To the reader: each result here is what a machine-learned model estimates the named functional would give, not a calculation or measurement. Some random noise has been added.

In this work, the separation energy per unit area (after relaxation, impurity kept on the side that minimizes the energy) for an interface holding 11.9 atoms/nm² of aluminum between Pt(111) and rutile-type GeO2(101) (remark: not checked against measurements) at the surrogate DFT-r2SCAN level is about 3.16 J m-2.
Result for Rh(111) in contact with LiNbO3(11-20) across an interface containing boron impurities at 2.4e14 cm⁻² (remark: this method failed a lab check: a work of adhesion's change between two substrates), surrogate r²SCAN+rVV10 level, relaxed film-substrate work of separation: 1.0 J m-2.
Going by surrogate DFT-r2SCAN, the segregation energy for a single chromium interstitial located at the Ge(001)/CaSi boundary (remark: an idealized interface) should be -1.73 eV.
For Re(0001) on Hf-terminated SrHfO3(010) with 10.0 oxygen atoms per square nanometre between them (remark: this method failed a lab check: a work of adhesion's change between two substrates), the relaxed work of separation (impurity left on the energetically preferred surface) expected from surrogate r²SCAN+rVV10 is about 1.1 J m-2.
We consider Cl on O's site next to Na on Ti's site in anatase TiO2 (I41/amd), for which the surrogate DFT-HSE06 binding energy Eb for neutral pair from neutral constituents (> 0 is attractive) is 4.3 eV.
Surrogate DFT-HSE06 binding energy (positive if they attract) (between neutral defects) for a complex of a N interstitial defect and a Nb interstitial defect in rhombohedral LaAlO₃: 4.5 eV.
Surrogate DFT-r2SCAN interfacial segregation energy for the Se_Si substitutional defect at the boundary between Si(111) and a film of Ru (remark: an idealized interface): about -1.6 eV.
For the segregation energy (dopant energy at the best interface site minus that inside the semiconductor) of aluminum at a site normally held by Si at the Si(001) face beneath a layer of amorphous Zr0.6Tm0.4O1.54N0.17 (remark: an idealized interface; a learned potential made the glass), surrogate DFT-r2SCAN yields about -0.7 eV.
For a single oxygen interstitial at an interface site in the TiAl2/Si(110) stack (remark: an idealized interface), the bulk-to-interface segregation energy expected from surrogate DFT-r2SCAN is -1.6 eV.
Next is Ni(111) bonded to ZnTiO3(0001) with 9.0 atoms/nm² of sulfur in between (remark: this method failed a lab check: a work of adhesion's change between two substrates), where surrogate r²SCAN+rVV10 puts the relaxed separation work (lower of the values for leaving the impurity on the film or on the substrate) at 0.6 J m-2.
Surrogate DFT-r2SCAN segregation energy (final minus initial energy as the dopant leaves the semiconductor interior for the best interface site) for oxygen at an interstitial site where Mo3Ge (A15) meets Si(110) (remark: an idealized interface): -0.02 eV.
[surrogate DFT-HSE06] The sequential binding energy (energy with which the preformed neutral cluster holds one further neutral interstitial) for an interstitial silver atom trapped by a single B4V defect in α-Ge is about 3.8 eV.
Entry for interstitial B next to interstitial Ru in 4H-SiC (P63mc): surrogate DFT-HSE06 E_bind (> 0 is attractive) for neutral pair from neutral constituents = about 2.1 eV.
For an interstitial scandium atom at the interface of Si(111) with an overlayer of Pt (remark: an idealized interface), surrogate DFT-r2SCAN gives the dopant segregation energy (positive if the dopant prefers the semiconductor interior to every interface site) as -3.7 eV.
In the surrogate DFT-HSE06 description of Mn on Ge's site next to interstitial O in diamond-cubic Ge (Fd-3m), the binding energy of the complex (neutral pair from neutral constituents, positive means attraction) is 1.1 eV.
With exchange and correlation described by surrogate DFT-HSE06, the binding energy of the complex (neutral pair from neutral constituents, positive = bound) for the Ru_Al-Zn_La associate in rhombohedral lanthanum aluminate (R-3c, no. 167) is about 0.84 eV.
